Predictions of a model fitted to DFT for possibly hypothetical materials (not calculations).

compound  method  Φ_Bn [eV]
CoAl(110) on InTaO4(010) (wolframite structure)  ML-r2SCAN+rVV10 with HSE06 band edges  1.50
NiAl(110) on top of PbO(001) (litharge structure)  ML-r2SCAN+rVV10 with HSE06 band edges  0.83
Co(0001) on top of ZnF2(110) (rutile structure)  ML-r2SCAN+rVV10 with HSE06 band edges  1.70
Zr(0001) on NaCl(001) (rock salt structure)  ML-r2SCAN+rVV10 with HSE06 band edges  1.72
RuAl(110) on top of SiC(10−10) (4H structure)  ML-r2SCAN+rVV10 with HSE06 band edges  1.75
TiN(001) on top of ZrO2(−111) (baddeleyite structure)  ML-r2SCAN+rVV10 with HSE06 band edges  0.95
Mg(0001) on top of PbWO4(101) (scheelite structure)  ML-r2SCAN+rVV10 with HSE06 band edges  1.07
NiAl(110) on Ga2O3(01−12) (corundum structure)  ML-r2SCAN+rVV10 with HSE06 band edges  0.92
Sn(100) on top of CaWO4(001) (scheelite structure)  ML-r2SCAN+rVV10 with HSE06 band edges  1.16
Tl(0001) on top of BaF2(111) (fluorite structure)  ML-r2SCAN+rVV10 with HSE06 band edges  3.01
Co(0001) on top of BaO-terminated BaSnO3(001) (cubic perovskite structure)  ML-r2SCAN+rVV10 with HSE06 band edges  -0.41
Cd(0001) on top of MgF2(100) (rutile structure)  ML-r2SCAN+rVV10 with HSE06 band edges  1.87
W(110) on top of SrO(001) (rock salt structure)  ML-r2SCAN+rVV10 with HSE06 band edges  1.49
Zr(0001) on top of MgF2(100) (rutile structure)  ML-r2SCAN+rVV10 with HSE06 band edges  2.30
Pb(111) on top of YAlO3(001) (orthorhombic perovskite structure)  ML-r2SCAN+rVV10 with HSE06 band edges  3.40
Ag(111) on top of Si-terminated La2SiO5(010) (X1 oxyorthosilicate structure)  ML-r2SCAN+rVV10 with HSE06 band edges  2.43
CuPd(110) on top of KBr(110) (rock salt structure)  ML-r2SCAN+rVV10 with HSE06 band edges  2.36
Ir(111) on ScPO4(100) (zircon structure)  ML-r2SCAN+rVV10 with HSE06 band edges  2.65
Rh(001) on Sn-ended CaSnO3(010) (orthorhombic perovskite structure)  ML-r2SCAN+rVV10 with HSE06 band edges  1.72
Mo(110) on NaTaO3(120) (orthorhombic perovskite structure)  ML-r2SCAN+rVV10 with HSE06 band edges  0.08
Ag(001) on top of BaF2(110) (fluorite structure)  ML-r2SCAN+rVV10 with HSE06 band edges  3.89
Sn(100) on top of CaMoO4(112) (scheelite structure)  ML-r2SCAN+rVV10 with HSE06 band edges  0.67
Ni(001) on NaTaO3(120) (orthorhombic perovskite structure)  ML-r2SCAN+rVV10 with HSE06 band edges  0.36
NiAl(110) on top of ZnF2(100) (rutile structure)  ML-r2SCAN+rVV10 with HSE06 band edges  1.19
Pb(001) on top of SrF2(110) (fluorite structure)  ML-r2SCAN+rVV10 with HSE06 band edges  4.14
In(101) on top of LaOCl(001) (matlockite structure)  ML-r2SCAN+rVV10 with HSE06 band edges  1.45
Sr(001) on top of NaCl(001) (rock salt structure)  ML-r2SCAN+rVV10 with HSE06 band edges  0.97
TiN(001) on top of Li2SiO3(100) (lithium metasilicate structure)  ML-r2SCAN+rVV10 with HSE06 band edges  1.92
Pt(111) on top of PbF2(110) (fluorite structure)  ML-r2SCAN+rVV10 with HSE06 band edges  3.34
Nb(110) on top of LaInO3(001) (orthorhombic perovskite structure)  ML-r2SCAN+rVV10 with HSE06 band edges  0.71
CoAl(110) on Nb2O5(100) (B-type pentoxide structure)  ML-r2SCAN+rVV10 with HSE06 band edges  0.49
Re(0001) on top of Li2O(111) (antifluorite structure)  ML-r2SCAN+rVV10 with HSE06 band edges  5.10